Predictions of a model fitted to DFT for real and hypothetical materials (not calculations):

With ML-HSE06 with spin–orbit coupling, we obtain for GaAs₀.₁₂₅P₀.₈₇₅/Al₀.₉₃₇₅Ga₀.₀₆₂₅P on a (001) GaAs substrate (remark: this method failed a lab check) a conduction-band edge of the second layer above that of the first layer of -0.37 eV.

With ML-r2SCAN+rVV10 with HSE06 band edges, we obtain for Cl vacancy in CsCl4 in P21/c (remark: further charges may be stable) a (0/−) thermodynamic transition level above the valence band edge of 1.98 eV.

With ML-DFT-r2SCAN, we obtain for O₄Rb₄Si in P2₁/c a shear modulus of 13.0 GPa.

Calculations on InAs/Al₀.₃₇₅Ga₀.₆₂₅Sb on a (001) GaAs substrate with ML-HSE06 with spin–orbit coupling (remark: this method failed a lab check) yield a conduction-band edge of the second layer above that of the first layer of 0.70 eV.

With ML-r2SCAN with hybrid band edges, we obtain for amorphous B0.6In0.4O0.91N0.39 on 4H-SiC (remark: a learned potential made the glass; this method failed a lab check) an electron tunneling barrier of -0.54 eV.

With ML-HSE06 with spin–orbit coupling, we obtain for Al0.625Ga0.375N/In0.375Ga0.625N on Al0.625Ga0.375N(0001) (remark: this method failed a lab check) a valence-band edge of the first layer above that of the second layer of -0.93 eV.

Calculations on a S₄Y₃(0001) slab in R3m with ML-DFT-r2SCAN yield an electron work function of 4.48 eV.

Calculations on a Ge₂Ta(111) slab in Fm-3m with ML-RPBE yield an adsorption energy of CO calculated with the RPBE functional of -1.03 eV.

With ML-DFT-r2SCAN, we obtain for La₂Ni₈Si₆TiV₂ in C222 a bulk modulus B of 150 GPa.

Calculations on AgMg(110)/TiO2-terminated cubic perovskite-structured BaTiO₃(001) with ML-r2SCAN+rVV10 with HSE06 band edges yield an n-type SBH of -0.07 eV.

With ML-DFT-HSE06, we obtain for a C₂CaCoO₆(10-2) slab in P-1 (from the bulk band edges) a VBM depth below vacuum of 6.69 eV.

Calculations on AgO₈P₃ in C2/m with ML-DFT-r2SCAN yield an ε∞ of 2.67.

Calculations on La₂Rb₃S₆Y in C2/m with ML-r2SCAN+rVV10 yield a hole effective mass of 1.44 m₀.

With ML-r2SCAN+rVV10, we obtain for C₃H₄AgN₃ in Pna2₁ a hole effective mass of 3.14 m₀.

Calculations on K2SrTaO4F in Cmcm with ML-DFT-r2SCAN yield a hole effective mass of 2.99 m₀.

Calculations on BiCo₂Ho₅ in I4/mcm with ML-DFT-r2SCAN yield a bulk modulus B of 59 GPa.